Machine-learned estimates follow: all values approximate what the named method would give, and none is a calculation or measurement. Some random noise has been added.

The value we adopt for the ML-estimated r²SCAN interfacial segregation energy of an interstitial Hf atom at the buried interface of PtGe$_{2}$-covered Ge(111) (remark: an idealized interface) is -2.8 eV.
We report the ML-estimated HSE06 binding energy (positive if they attract) (between neutral defects) for Br on O's site next to Cl on O's site in wurtzite BeO (P63mc) as -0.92 eV.
System: a vacancy of Ge next to Bi on Ge's site in zinc-blende SiGe (F-43m, an ordered alloy); functional: ML-estimated HSE06; binding energy (positive if they attract) (between neutral defects): 2.0 eV.
Within ML-estimated r²SCAN, the energy of segregation (dopant at the optimal interface site minus dopant in the semiconductor) for an extra Ni atom between lattice sites at the junction of LaZn$_{4}$ and Si(001) (remark: an idealized interface) comes to about -1.9 eV.
The work of adhesion (energy per area to part the interface into relaxed surfaces, leaving the impurity where the energy is lower) that ML-estimated r²SCAN assigns to Au(111) in contact with YOF(0001) across an interface containing 4.0 atoms of F per square nanometre (remark: not checked against measurements) is about 0.7 J m-2.
Estimated E_bind (neutral pair from neutral constituents, isolated defects minus complex) for the Sn–Pt complex (Sn_Ca–Pt_i) in fluorite CaF2 (ML-estimated HSE06): 1.6 eV.
Next is a nearest-neighbor O_S–Feᵢ pair in 2H-tungsten disulfide (P6₃/mmc, No. 194), where ML-estimated HSE06 puts the E_bind (neutral defects, isolated defects minus complex) at 0.0 eV.
ML-estimated HSE06 puts the association energy for neutral pair from neutral constituents (energy released on pairing) for Cu on Si's site next to Mg on Si's site in zinc-blende SiGe (F-43m, an ordered alloy) at 0.6 eV.
Going by ML-estimated r²SCAN, the dopant segregation energy (best interface site relative to the semiconductor interior, negative if the interface is preferred) for CoSi on Ge(111) with the As_Ge substitutional defect at the interface (remark: an idealized interface) should be about -1.08 eV.
The ML-estimated HSE06 functional places the complex binding energy (positive if bound) for neutral defects for the Na_Si-Cl_Si associate in diamond cubic elemental silicon at about 3.6 eV.
The short answer is that the ML-estimated HSE06 E<sub>b</sub> (neutral defects, positive if bound) for La at the Al position neighboring Pd in an interstitial position in θ-aluminum(III) oxide (C2/m) is 1.10 eV.
Turning to LaGe on SiGe(110) with Bi at a site normally held by Si at the interface (remark: an idealized interface), the ML-estimated r²SCAN bulk-to-interface segregation energy amounts to -1.5 eV.
In ML-estimated HSE06, the defect-pair binding energy (all species neutral, positive for attraction) associated with the nearest-neighbour configuration of Ti occupying one W site and Mo occupying one W site in 1L WS$_{2}$ is about 0.8 eV.
ML-estimated r²SCAN interface segregation energy (lowest-energy interface site minus semiconductor bulk site) for the Ti$_{3}$Ir (relaxed from COD 1537950)/Ge(111) interface with Bi on the Ge sublattice (remark: an idealized interface): about -1.5 eV.
The ML-estimated HSE06 result for the association energy (neutral defects, positive if bound) of a vacancy of O next to Be on Ti's site in rutile TiO2 (P42/mnm) is about 3.79 eV.
